Approximate values from a learned model for materials that may not exist (not simulated directly).

ML-r2SCAN run on Al/InGaAs2(001) finished: interfacial energy = 0.58 J/m²
ML-r2SCAN run on Zr2Si/InGaP2(001) finished: interfacial energy = -0.26 J/m²
ML-r2SCAN run on VN/AlAs(110) finished: interfacial energy = 0.90 J/m²
ML-r2SCAN run on NiSi2 on InGaP2(001) finished: interfacial energy = 0.66 J/m²
ML-r2SCAN run on CrP2/3C-SiC(110) finished: interfacial energy = 2.41 J/m²
ML-r2SCAN run on MoIr3/InAlAs2(001) finished: interfacial energy = 1.23 J/m²
ML-r2SCAN run on Hf2Ga/O-terminated diamond(111) finished: interfacial energy = -6.71 J/m²
ML-r2SCAN run on PtCoO2/O-terminated diamond(111) finished: interfacial energy = -3.91 J/m²
ML-r2SCAN run on NiP3 on Si(110), with segregated Ge finished: interfacial energy = 0.70 J/m²
ML-r2SCAN run on ZrIr2 on InP(001) finished: interfacial energy = 0.40 J/m²
ML-r2SCAN run on Ru2Si/ZnSe(110) finished: interfacial energy = 1.41 J/m²
ML-r2SCAN run on Sc3Si5 on InGaAs2(001) finished: interfacial energy = 0.16 J/m²
ML-r2SCAN run on Ti on Cd2SeTe(001) finished: interfacial energy = -0.58 J/m²
ML-r2SCAN run on Os/AlAs(110) finished: interfacial energy = 1.95 J/m²
ML-r2SCAN run on TaPt3/AlP(110) finished: interfacial energy = 0.88 J/m²
ML-r2SCAN run on Ti3Cu4/BAs(110) finished: interfacial energy = 0.10 J/m²
ML-r2SCAN run on NbCo2 on 3C-SiC(110) finished: interfacial energy = 2.17 J/m²
ML-r2SCAN run on Hf3Si2/SiGe(110) finished: interfacial energy = 1.05 J/m²
ML-r2SCAN run on RhSi/AlP(001) finished: interfacial energy = 1.37 J/m²
ML-r2SCAN run on ErAu/InAlP2(001) finished: interfacial energy = -0.44 J/m²
ML-r2SCAN run on ScB2/Si(110), with Se segregation finished: interfacial energy = 0.95 J/m²
ML-r2SCAN run on VSb2 on InP(110) finished: interfacial energy = 0.77 J/m²
ML-r2SCAN run on La4Sb3/InAlAs2(001) finished: interfacial energy = -0.57 J/m²
ML-r2SCAN run on NiSb2/Ge(001) finished: interfacial energy = 0.77 J/m²